ML estimates for real and hypothetical materials (not first-principles results)

1. AlHf$_{6}$O$_{3}$ (P6$_{3}$/mmc, no. 194): ML-r2SCAN bulk modulus K 177 GPa
2. CdRh2C7S5F8 (C2/m): ML-HSE06 estimated band gap 2.2 eV